Estimated by a model fitted to DFT

ML-predicted r²SCAN+rVV10 run on Cu₂CdSiTe₄(103) (I4̄2m)/GeTe(112̄0) (R3m) interface finished: work of separation = 0.42 J/m²
ML-predicted r²SCAN+rVV10 run on LiPd(0001) (P6̄m2)/Pd₅B₂(100) (C2/c) interface finished: work of separation = 2.84 J/m²
ML-predicted r²SCAN+rVV10 run on Pm-3m ScAl3(111) on P2/c ZnWO4(110) (remark: this method failed a lab check: work of separation) finished: work of separation = 1.84 J/m²
ML-predicted r²SCAN+rVV10 run on Pb(001) on VC(110) (rock salt structure) (remark: this method has passed no lab check, and failed one on pairs that react) finished: work of separation = 1.74 J/m²
ML-predicted r²SCAN+rVV10 run on Mo₃B₂(110) (P4/mbm)/InF₃(101̄4) (R3̄c) interface (remark: this method failed a lab check: work of separation) finished: work of separation = 2.16 J/m²
ML-predicted r²SCAN+rVV10 run on Cr₂AlC(0001) (P6₃/mmc)/CaCO₃(101̄1) (R3̄c) interface (remark: this method failed a lab check: work of separation) finished: work of separation = 0.83 J/m²
ML-predicted r²SCAN+rVV10 run on Pt(111) deposited on rhombohedral MoB2-type MoB₂(101̄4) (remark: this method has passed no lab check, and failed one on pairs that react) finished: work of separation = 4.01 J/m²
ML-predicted r²SCAN+rVV10 run on HfO₂(001) (P4₂/nmc)/BiVO₄(010) (C2/c) interface finished: work of separation = 2.16 J/m²
ML-predicted r²SCAN+rVV10 run on SrMg(111) (Pm3̄m)/ZrRu(100) (Pm3̄m) interface finished: work of separation = 3.27 J/m²
ML-predicted r²SCAN+rVV10 run on TiB₂(101̄1) (P6/mmm)/NbIr(101) (P4/mmm) interface finished: work of separation = 4.35 J/m²
ML-predicted r²SCAN+rVV10 run on AlB₂(101̄1) (P6/mmm)/Zr(0001) (P6₃/mmc) interface finished: work of separation = 4.22 J/m²
ML-predicted r²SCAN+rVV10 run on TaN(100) (Fm3̄m)/Pd₃B(110) (Pnma) interface finished: work of separation = 2.76 J/m²
ML-predicted r²SCAN+rVV10 run on I4/mmm In(110) on Pnma SrY2O4(001) (remark: this method failed a lab check: work of separation) finished: work of separation = 0.92 J/m²
ML-predicted r²SCAN+rVV10 run on HfB₁₂(110) (Fm3̄m)/ZnS(100) (F4̄3m) interface (remark: this method failed a lab check: work of separation) finished: work of separation = 1.94 J/m²
ML-predicted r²SCAN+rVV10 run on RbSmS₂(0001) (R3̄m)/GaSb(111)A (F4̄3m) interface finished: work of separation = 0.3 J/m²
ML-predicted r²SCAN+rVV10 run on ZrRh₃(110) (Pm3̄m)/Y₂Si₂O₇(110) (C2/m) interface (remark: this method failed a lab check: work of separation) finished: work of separation = 1.41 J/m²